Values estimated by a neural network for known or invented materials (not first-principles results):

## TaB(010) on top of SrS(100)
ML-r2SCAN+rVV10 results
interface dipole: 2.50 eV

## V₂MoO₈(010) on top of InGaSb₂(100) [zincblende (110)]
ML-r2SCAN+rVV10 results
interface dipole: 1.98 eV

## Ti₂InN(0001) on top of ZrGeO₄(001)
ML-r2SCAN+rVV10 results
interface dipole: 0.76 eV

## Sr₂SnS₄(010) on top of cubic GaN(110)
ML-r2SCAN+rVV10 results
interface dipole: -1.45 eV

## I4/mcm CuAl2(101) on P42/nmc ZrO2(001)
ML-r2SCAN+rVV10 results
interface dipole: 0.60 eV

## ThSe(100) on top of YPO₄(110)
ML-r2SCAN+rVV10 results
interface dipole: -0.31 eV

## TbHg(100) on top of Ba₂ZrS₄(001)
ML-r2SCAN+rVV10 results
interface dipole: 1.02 eV

## FeGa₃(001) on top of KBr(100)
ML-r2SCAN+rVV10 results
interface dipole: 1.31 eV

## YB₆(110) on top of Ag₂SiS₃(001)
ML-r2SCAN+rVV10 results
interface dipole: 0.31 eV

## I4/mmm Ba2ZrS4(101) on Pnma MoO3(100)
ML-r2SCAN+rVV10 results
interface dipole: -1.90 eV

## BeTe(110) on top of rhombohedral LaAlO₃(0001)
ML-r2SCAN+rVV10 results
interface dipole: 1.67 eV

## Fddd Ag2SO4(001) on I-42d AgGaSe2(110)
ML-r2SCAN+rVV10 results
interface dipole: -0.20 eV